Surrogate-model predictions

| Formula | System | Method | Remark | (+/0) defect level above the top of the valence band [eV] |
|---|---|---|---|---|
| monoclinic hafnia | Cd$_\text{Hf}$-La$_\text{Hf}$ associate | estimated hybrid DFT (HSE06) | shallow levels aren't counted | 0.26 |